At the ML-DFT (r2SCAN) level, Sr2LaSbO6 [C2/m] shows a vibrational free energy at 50 K of 54 meV/atom. At the ML-DFT (r2SCAN) level, Hf2ZrRu3 [P4/mmm] shows an interband contribution to ε_2 at 2 eV of 23. At the ML-DFT (r2SCAN) level, La5Mg2InCuSn12 [P-3m1] shows a C12 of 42 GPa. At the ML-r2SCAN+U level, SrNd2Cu3O9 [P6_3mc] shows a C12 of 113 GPa. At the ML-DFT (r2SCAN) level, Y3Ga [P4/mmm] shows a volume-normalized absorption cross section of a small nanosphere in water (700–1350 nm) of 5.8 μm²/μm³. At the ML-DFT (r2SCAN) level, Y2Ir3RhGa4 [P-4m2] shows an interband contribution to ε_2 at 0.5 eV of 60. According to ML-r2SCAN shifted to the HSE06 gap, Ra3CaF8 [I4/mmm] has a direct-transition absorption coefficient α(589 nm) of 0 per μm. According to ML-r2SCAN+rVV10, I4/mcm W5Si3(100) on Pnma CuSbS2(001) has a minimum atom–atom distance between film and substrate of 2.3 Å.